Surrogate-model predictions

With ML-predicted HSE06 hybrid DFT, we obtain for interstitial Co paired with substitutional Fe on the Hf site in polar orthorhombic HfO2 [Pca2_1] (remark: shallow levels aren't counted) a (2-/-) thermodynamic transition level above the valence band edge of 4.71 eV.
With ML-HSE06 hybrid DFT, we obtain for substitutional S on the Si site paired with substitutional N on the C site in 4H-SiC (remark: shallow levels aren't counted) a (0/+) thermodynamic transition level above the valence band edge of 2.92 eV.
With surrogate HSE06 hybrid DFT, we obtain for Cu on Zr's site next to Nb on Si's site in ZrSiO4 [I41/amd] (remark: shallow levels aren't counted) a (-/0) thermodynamic transition level above the valence band edge of 1.71 eV.
With ML-HSE06 hybrid DFT, we obtain for interstitial H paired with substitutional Cl on the O site in cubic Y2O3 (remark: shallow levels aren't counted) a (-/0) thermodynamic transition level above the valence band edge of 5.36 eV.
Calculations on interstitial Cu paired with substitutional Ge on the Zr site in ordered Hf0.5Zr0.5O2 [Pc] (atomically ordered alloy) with ML-estimated HSE06 hybrid DFT (remark: shallow levels aren't counted) yield a (+/2+) thermodynamic transition level above the valence band edge of 2.4 eV.
With estimated HSE06 hybrid DFT, we obtain for As on N's site next to interstitial N in wurtzite AlN [P63mc] (remark: shallow levels aren't counted) a (2+/3+) thermodynamic transition level above the valence band edge of 0.95 eV.
Calculations on Al on Ti's site next to Si on Ti's site in anatase TiO2 [I41/amd] with estimated HSE06 hybrid DFT (remark: shallow levels aren't counted) yield a (0/+) thermodynamic transition level above the valence band edge of 0.85 eV.
Calculations on substitutional Na on the Ga site paired with substitutional Ca on the Ga site in hexagonal GaN with estimated HSE06 hybrid DFT (remark: shallow levels aren't counted) yield a (-/0) thermodynamic transition level above the valence band edge of 1 eV.